Estimated by a model fitted to DFT

When the N–vacancy complex (N_Si–V_Ge) in zinc-blende SiGe (ordered mixed crystal) is calculated with ML-predicted HSE06 (remark: shallow levels aren't counted), the charge-state transition level (0/-) referenced to the VBM is 0.37 eV.
When the Zr–Be complex (Zr_Ga–Beᵢ) in β-Ga₂O₃ [C2/m] is calculated with surrogate HSE06, the E_b (energy released on pairing) for Zr_Ga• + Beᵢ•• -> (Zr_Ga-Beᵢ)••• is -0.77 eV.
We ran surrogate r²SCAN on W hopping between interstitial positions in ordered crystalline ZnGaInO₄ [P2/m] (q=+1) and found that its migration barrier is 0.89 eV.
When As migration by the vacancy mechanism in C [Fd-3m] (diamond-cubic, on C's site, paired with a vacancy of C, charge -1) is calculated with ML-HSE06, the migration barrier is 8.53 eV.
We ran ML-estimated HSE06 on Si hopping between interstitial positions in zinc-blende GaP [F-43m] (q=0) and found that its migration barrier is 0.78 eV.
When the W–Ni complex (W_Zr–Niᵢ) in monoclinic ZrO₂ [P2₁/c] is calculated with estimated HSE06 (remark: shallow levels aren't counted), the charge-state transition level (0/-) referenced to the VBM is 4.62 eV.
When the Al–Cl complex (Al_Si–Clᵢ) in diamond cubic Si is calculated with ML-HSE06, the E_b (energy released on pairing) for Fermi energy at the conduction band edge is 0.93 eV.
When the Ta–Ti complex (Ta_Hf–Ti_Hf) in baddeleyite-type HfO₂ is calculated with ML-estimated HSE06, the E_b (energy released on pairing) for Ta_Hf• + Ti_Hf× -> (Ta_Hf-Ti_Hf)• is 0.08 eV.
We ran ML-HSE06 on Fe hopping between interstitial positions in tetragonal SnO [P4/nmm] (q=+2) and found that its migration barrier is 0.64 eV.
We ran ML-HSE06 on Cl migration by the interstitial mechanism in GaN [P63mc] (wurtzite, charge +3) and found that its migration barrier is 1.66 eV.
We ran ML-predicted HSE06 on a H interstitial defect neighboring a vanadium interstitial defect in rutile GeO₂ [P4₂/mnm] and found that its E_b (energy released on pairing) for Fermi energy at mid-gap is -0.48 eV.
When the As–vacancy pair moving on the Zr sublattice in rock-salt ZrN [Fm-3m] is calculated with ML-estimated r²SCAN, the migration barrier is 3.12 eV.